Estimated by a model fitted to DFT

Within ML-predicted HSE06, F on C's site next to F on C's site in 4H-SiC in P63mc is found to have an association energy (> 0 is attractive) for F(C) (q = -1) + F(C) (q = 0) → (F(C)–F(C)) (q = -1) of 2.27 eV. Within ML-predicted HSE06, Fe(i)–Cr(i) in wurtzite beryllium oxide in P63mc (remark: shallow levels aren't counted) is found to have an E(1-/2-) - E_VBM of 8.51 eV.